Estimates, from a fitted model

For each compound: ML-estimated volume per atom [Å³]; ML-estimated enthalpy of formation [eV/atom]; ML-estimated thermal conductivity [W/m·K]; ML-estimated nanoindentation hardness [GPa]
Ca4Zr3TiO12 | 12.4 -3.59 2.6 9
YRe3H6O15 | 12.8 -1.66 1.8 2.7
K₂HfGe₃O₉ | 14.8 -2.43 2.5 5.5
RbGaAlP₂HO₉ | 12.3 -2.58 2.0 6.3
LaSrBiNiO6 | 13.2 -2.26 1.9 6.7
Na₂C₅O₉N₈ | 12.3 -0.32 2.5 0.9
MnO7PTaZn2 | 12.1 -2.40 1.6 6.0
Nd₆Ti₂S₇O₆ | 18.2 -2.94 1.6 5.0